Surrogate-model predictions

Q: What does ML-estimated HSE06 give for Co migration by the interstitial mechanism in ZrO2 (P42/nmc) (tetragonal, charge +2)?
A: The migration barrier is 2.27 eV.

Q: What does surrogate r2SCAN give for Pt migration by the interstitial mechanism in Sc2O3 (Ia-3) (bixbyite, charge +2)?
A: The migration energy is 1.89 eV.

Task: estimate the ML-HSE06 result for As(i)^+3 in HfZrO4 (ordered ferroelectric).
Answer: migration barrier 2.1 eV

Task: estimate the ML-r2SCAN result for the Cl_O-V_O pair in the +1 charge state in rock-salt MgO.
Answer: diffusion barrier 4.77 eV

Task: estimate the ML-predicted r2SCAN result for As atom at an interstitial site with charge +3 in β-Si3N4.
Answer: migration enthalpy 0.28 eV

Task: estimate the ML-predicted r2SCAN result for N_int in Co (P63/mmc) (hcp).
Answer: migration barrier 1.11 eV

Q: What does ML-predicted HSE06 give for P_int(-1) in WSe2 (bulk 2H)?
A: The diffusion barrier is 1.19 eV.

Q: What does ML-r²SCAN give for vanadium migration by the interstitial mechanism in SnO2 (P42/mnm) (rutile, charge +2)?
A: The migration barrier is 0.97 eV.

Q: What does surrogate r2SCAN give for vacancy-assisted Ga on In sites (with V_In), q = -3 in In2O3 (bixbyite)?
A: The rate-limiting migration barrier is 2.12 eV.

Task: estimate the ML-predicted r2SCAN result for Be migration by the interstitial mechanism in MoS2 (P63/mmc) (bulk 2H, charge 0).
Answer: migration barrier 0.94 eV

Q: What does ML-predicted r2SCAN give for Zn_C bound to a nearest-neighbour C vacancy, q = -2 in 3C-SiC?
A: The migration barrier is 4.85 eV.

Q: What does ML-r2SCAN give for S substituting Te and migrating via a Te vacancy in charge state +2 in zinc-blende CdTe?
A: The diffusion barrier is 1.15 eV.